Output of a DFT surrogate for known or invented materials (not calculations):

Calculations on amorphous Hf32P23S45 with ML-r²SCAN+rVV10 (remark: a learned potential made the glass) yield a density of 7.0 g/cm³.
Calculations on amorphous SiO₂-B₂O₃-WO₃ (molar ratio 72.5:9.9:17.6) with ML-r²SCAN+rVV10 (remark: a learned potential made the glass) yield a density of 2.9 g/cm³.
With ML-r²SCAN+rVV10, we obtain for amorphous B₂O₃-Na₂O-GeO₂ (molar ratio 45.1:18.9:36.1) (remark: a learned potential made the glass) a density of 2.7 g/cm³.
With ML-r²SCAN+rVV10, we obtain for amorphous Ta₂O₅-CaO-HfO₂ (molar ratio 22.7:42.9:34.4) (remark: a learned potential made the glass) a density of 6.9 g/cm³.
With ML-r²SCAN+rVV10, we obtain for amorphous Si₄₀Te₃₉In₂₁ (remark: a learned potential made the glass) a density of 4.8 g/cm³.
Calculations on amorphous MgO-B₂O₃-HfO₂ (molar ratio 46.3:22:31.7) with ML-r²SCAN+rVV10 (remark: a learned potential made the glass) yield a density of 5.0 g/cm³.
With ML-r2SCAN, we obtain for amorphous Lu₆₅B₂₃Ta₁₂ (remark: a learned potential made the glass) a density of 11.2 g/cm³.
With ML-r²SCAN+rVV10, we obtain for amorphous Ti84Si16 oxide (remark: a learned potential made the glass) a density of 3.6 g/cm³.
Calculations on amorphous Se₅₁Ti₄₁Te₈ with ML-r²SCAN+rVV10 (remark: a learned potential made the glass) yield a density of 4.7 g/cm³.
Calculations on amorphous Hf78Lu12Sr10 oxide with ML-r²SCAN+rVV10 (remark: a learned potential made the glass) yield a density of 8.9 g/cm³.
With ML-r2SCAN, we obtain for amorphous Ga₄₂Si₄₁Cu₁₇ (remark: a learned potential made the glass) a density of 5.0 g/cm³.
Calculations on amorphous Si₀.₅₉Sr₀.₂₇Y₀.₁₄O₀.₈₅N₀.₅₄ with ML-r²SCAN+rVV10 (remark: a learned potential made the glass) yield a density of 3.7 g/cm³.
With ML-r²SCAN+rVV10, we obtain for amorphous B₀.₉₅Zr₀.₀₅O₀.₆₅N₀.₅₈ (remark: a learned potential made the glass) a density of 2.3 g/cm³.
Calculations on amorphous Si13Te55Se32 with ML-r²SCAN+rVV10 (remark: a learned potential made the glass) yield a density of 4.8 g/cm³.
With ML-r²SCAN+rVV10, we obtain for amorphous Si73In27 oxide (remark: a learned potential made the glass) a density of 3.3 g/cm³.
With ML-r²SCAN+rVV10, we obtain for amorphous HfO₂-Ta₂O₅-Y₂O₃ (molar ratio 65.8:25.5:8.7) (remark: a learned potential made the glass) a density of 8.4 g/cm³.
With ML-r²SCAN+rVV10, we obtain for amorphous ZnO-SnO₂-In₂O₃-WO₃ (molar ratio 42.3:34.3:14.3:9.1) (remark: a learned potential made the glass) a density of 6.5 g/cm³.
With ML-r²SCAN+rVV10, we obtain for amorphous SiO₂-GeO₂-B₂O₃-P₂O₅ (molar ratio 81.1:10.8:4.9:3.2) (remark: a learned potential made the glass) a density of 2.4 g/cm³.
With ML-r²SCAN+rVV10, we obtain for amorphous Hf69Mo22Al9 oxide (remark: a learned potential made the glass) a density of 7.9 g/cm³.
With ML-r²SCAN+rVV10, we obtain for amorphous Hf₀.₄₆La₀.₄Zr₀.₁₄O₁.₂N₀.₄ (remark: a learned potential made the glass) a density of 7.6 g/cm³.
With ML-r²SCAN+rVV10, we obtain for amorphous Zn63Sn20Ge11In6 oxide (remark: a learned potential made the glass) a density of 5.8 g/cm³.
Calculations on amorphous Si84Ca16 oxynitride with 50% N with ML-r²SCAN+rVV10 (remark: a learned potential made the glass) yield a density of 2.8 g/cm³.
With ML-r2SCAN, we obtain for amorphous Zr₄₉W₂₉Y₂₂ (remark: a learned potential made the glass) a density of 8.5 g/cm³.
With ML-r²SCAN+rVV10, we obtain for amorphous Si76Al24 oxynitride with 40% N (remark: a learned potential made the glass) a density of 2.8 g/cm³.